Estimates, from a fitted model

Columns: ML-estimated indentation hardness [GPa]; ML-estimated melting point T_m [kelvins]
TaNbVMoMg | 5.2 1586
La3V | 0.9 1048
InSb0.22P0.78 | 4.1 1116
trigonal YbSr$_{2}$Pt$_{2}$ (P$\bar{3}$m1, no. 164) | 2.0 1454
orthorhombic LiSr$_{2}$Si$_{2}$In (Pnma, no. 62) | 3.7 1271
Sc$_{4}$SiC$_{4}$ | 9 2245
LaRh$_{5}$ | 3.1 1994
Ti$_{2}$Ga$_{0.85}$Sn$_{0.15}$C | 5.0 2077
Pd$_{0.4}$Ni$_{0.64}$P$_{1.93}$ | 9 1303
CaY2FeO5 | 7.4 2053
MoNiC$_{2}$ | 15 1851
Ti0.73W0.27C | 35 3185
Fe$_{0.97}$Sb$_{1.99}$As$_{0.006}$P$_{0.014}$O$_{4}$ | 2.6 1064
Mg$_{4}$Hg$_{7}$ | 1.2 670
Sc$_{8}$In$_{2}$Te$_{5}$ | 3.5 1830
Ta$_{0.27}$Zr$_{0.73}$C | 28 3697
Ta$_{2.2}$Mo$_{1.8}$ | 4.5 2802
PbGa2GeS6 | 2.8 1071
LiGeFe | 4.9 1133
Nb11Sn8 | 5.4 1899
cubic CaCu$_{3}$Ti$_{4}$S$_{12}$ (Im$\bar{3}$, no. 204) | 3.3 1293
EuPd2B1.95Sn0.05 | 7.2 1532
Y0.98Ta0.02CrO3 (Pnma) | 14 2690
BaCS$_{3}$ | 1.3 1001